# Output of a DFT surrogate for possibly hypothetical materials

When ZnO/In0.125Al0.125Ga0.75N on AlN(0001) is calculated with ML-HSE06 with spin–orbit coupling (remark: this method failed a lab check), the valence band offset of the first layer with respect to the second layer is 0.0 eV.
When TlSi2Sb3S9 (space group P2/c) is calculated with ML-r²SCAN, the r2SCAN high-frequency relative permittivity is 6.8.
When CuNaS2 (space group P6_3/mmc) (at a temperature of 300 K) is calculated with ML-r²SCAN, the lattice contribution to thermal conductivity in the isotopically pure limit is 4 W/mK.
When the (11-26) surface of NbHTeS (space group R3m) is calculated with ML-r2SCAN+rVV10, the ionization potential (IP) is 5.3 eV.
When one strontium and one platinum atom with their lattice sites swapped in Sr3Pt (space group Pm-3m) (charge: 0) is calculated with ML-r²SCAN, the ΔE for site exchange of a nearby atom pair is 3.4 eV.
When Cu2Bi2O5 (space group P4_2/m) is calculated with ML-r2SCAN+U, the formation enthalpy is -1.1 eV per atom.
When monolayer GaTe/NbN(100) is calculated with ML-r2SCAN+rVV10 with HSE06 band edges (remark: this method failed a lab check), the n-type barrier height is 0.3 eV.
When Fe0.72B0.19C0.09 metallic glass is calculated with ML-r²SCAN (remark: a learned potential made the glass; the modulus is about 15% above a fully relaxed glass's), the modulus of elasticity is 189 GPa.